Estimates, from a fitted model

Columns: ML-estimated relative permittivity; ML-estimated formation enthalpy [eV/atom]; ML-estimated bulk modulus B [GPa]; ML-estimated band-gap energy [eV]; ML-estimated thermal conductivity [W/(m K)]
BaCuS2O6, 7.5 -1.86 42.0 3.07 1.8
BaLi2O2, 17.7 -2.39 71 5.15 2.8
SrSiS3, 9.5 -1.58 38.5 4.02 1.2
Sc4PrP3O15, 11.6 -3.44 135 6.07 4.1
Ba5Sb2Ta2O15, 21.1 -2.93 120 4.06 1.8
Ba5Ir0.01Nb1.99Ta2O15, 32.1 -3.28 121 3.71 1.6
Fe5NaO8, 16.8 -1.74 160 1.98 5.6
Zn2Sr3As4I3F27, 5.9 -2.54 28.8 4.11 0.9
VNdLi3I3O16, 10.7 -1.45 62 2.79 1.8
GdBGeO5, 11.1 -2.87 149 5.82 3.5
ordered Ba0.5Sr0.5WO4, 9.5 -2.79 66 4.80 2.6
CuMnY2O6, 16.6 -2.76 168 1.45 2.7
La6CrO12, 21.1 -3.44 120 2.34 2.4
BAgO2, 7.5 -1.70 65 3.00 2.9
Nd2SiO5 (#15), 13.0 -3.65 108 5.98 2.8
NdCsP2O7, 8.4 -2.99 43.2 6.66 1.1
SmNbSnO6, 21.5 -2.91 156 3.80 3.1
La0.92Sm0.08TiO3, 19.8 -3.55 151 0.23 3.3
Te0.9O0.1, 41.2 -0.14 21.4 0.56 1.2
MnCa2Si2O7, 10.4 -3.16 100 4.98 2.3
CrSm8O15, 19.9 -3.50 141 2.65 2.1
Ca5Ta2.68Nb1.32O15 (#164), 34.1 -3.29 134 4.13 1.5
NbTiSmO6, 33.5 -3.35 145 3.54 2.1
Mg2EuHo2Te2O12, 13.9 -2.77 150 2.88 3.3
LuCsO2, 15.4 -2.96 90 4.64 2.2
Sr5Ta2.8Nb1.2O15, 33.7 -3.30 128 4.14 1.5
PbMn0.5Sn0.5O3, 145 -1.61 127 1.94 1.9
AgSiBiO4, 16.7 -1.82 72 3.12 1.1
Ru2LiAg3S6, 12.8 -0.43 68 0.71 0.8
Sc0.48Al0.52N, 20.8 -1.83 176 3.81 15
Gd4Si3Se12, 14.1 -1.38 49.9 2.04 1.0
Cr3NdPrNaO11, 11.5 -2.52 89 2.37 2.4